Estimates for ideal, clean interfaces

{"compound": "R-3 In6WO12(0001) on P63/mmc MoS2(0001)", "method": "ML-r2SCAN+rVV10", "interfacial work of separation [J/m²]": 0.37}
{"compound": "P-6m2 ZrTe(10-10) on F-43m TiPtSn(100)", "method": "ML-r2SCAN+rVV10", "remark": "this method failed a lab check: work of separation", "interfacial work of separation [J/m²]": 1.16}